Wherever a method is named below, the value is a machine-learned estimate of what it would give, not a calculation or measurement. Some random noise has been added.

For reference, the estimated HSE06 defect-pair binding energy (all species neutral, positive for attraction) for SiGe (F-43m) with an extra Fe atom between lattice sites sitting right next to one Br atom in place of a host Si atom is 1.69 eV.
Turning to a defect pair in monolayer MoTe2 with an adsorbed Pd atom next to an adsorbed Nb atom, the estimated HSE06 defect binding energy (pair and separate parts all uncharged, positive means bound) amounts to 0.3 eV.
The work of separation (relaxed, with the impurity staying on whichever surface gives the lower energy) obtained with estimated r2SCAN+rVV10 for an overlayer of Pd(001) on TiN(001) (rock salt structure) with S at 0.56 monolayer coverage at the buried interface (remark: this method has passed no lab check, and failed one on pairs that react) is 1.6 J/m².
Applied to Ge with the Cl interstitial sitting right next to an interstitial Mn atom, estimated HSE06 gives the neutral-pair binding energy (positive when the pair is more stable than its separate neutral parts) as 0.4 eV.
Property: total association energy (energy released when the vacancy and all dopants come together, all species neutral); system: a complex of one vacancy and one Zn and three Mg on adjoining lattice sites in Si; estimated HSE06 value: 6.26 eV.
What does estimated HSE06 give for the binding energy of Ca at a site normally held by Al and a single S atom replacing O in adjacent positions in the θ-Al2O3 lattice (remark: all defects neutral)? -0.11 eV.
In estimated HSE06, the pair binding energy associated with the nearest-neighbour pair of one Pt atom adsorbed on the sheet and a single F atom replacing Se in monolayer MoSe2 (remark: all defects neutral) is 2.4 eV.
When Ta(110) bonded to β-YF3-type YF3(111) with an amount of O equivalent to 0.88 ML in between (remark: not checked against measurements) is treated with estimated r2SCAN, the relaxed work of adhesion is 0.5 J/m².
According to estimated r2SCAN, the dopant segregation energy (best interface site relative to the semiconductor interior, negative if the interface is preferred) for the C_i defect sitting between the Ni3Sb (relaxed from COD 1537947) film and the Si(001) surface (remark: an idealized interface) equals -1.7 eV.
Result for Br at a site normally held by Ge with a single Na interstitial as its nearest neighbour in SiGe, ordered as zinc blende (the real alloy is random), estimated HSE06 level, binding energy (energy released when two neutral defects form a neutral pair): about 1.2 eV.
As for the RuAl(110)/rock salt-type TiC(001) junction incorporating 6.7e14 H atoms per square centimetre (remark: not checked against measurements), the relaxed separation energy per unit area with estimated r2SCAN comes out at 1.8 J/m².
For the Li interstitial as a nearest neighbour of Pt at an interstitial site in rutile SnO2, the estimated HSE06 complex binding energy (sum of the two neutral formation energies minus that of the neutral pair) is 0.6 eV.
